Estimates, from a fitted model

# ML-estimated direct bandgap [eV]; ML-estimated high-frequency dielectric constant
AgDySe3Sr 2.4, 6.6
Ca2CdNaSb2 1.2, 10.2
SrTbCuSe3 2.2, 6.5
SrTb0.25Dy0.75NaSe3 3.1, 5.3
Sn0.1Ge0.9Te 0.33, 37.5
C7H8AuBrN1.7P0.3 2.4, 3.49
KRbTeBr6 2.8, 4.20
Ge0.49Sn0.51S 1.5, 11.4